Machine-learning estimates, not calculations

[ML-estimated r2SCAN+rVV10] P63/mmc Co(10-10) on Pnma TiSi(110): work of separation = 3.42 J/m²
[ML-estimated r2SCAN+rVV10] rhombohedral Ba3As2O8 (0001)/palmierite-type Ba3P2O8 (0001) stack: work of separation = 1.26 J/m²
[ML-estimated r2SCAN+rVV10] F-43m GaAs(111)A on R-3m Sr2NI(0001): work of separation = 0.53 J/m²
[ML-estimated r2SCAN+rVV10] I-42m Cu2ZnGeS4(001) on Ibam SiSe2(010): work of separation = 0.25 J/m²